Q: What does ML-r²SCAN+rVV10 give for B24H28N4O4 (P-1, triclinic)?
A: The electron effective mass m* is 4.3 m0.

Q: What does ML-HSE06 give for SiAsSbS glass (atomic ratio Si:As:Sb:S = 3:6:7:84) (remark: a learned potential made the glass)?
A: The estimated band gap excluding tail states is 2.72 eV.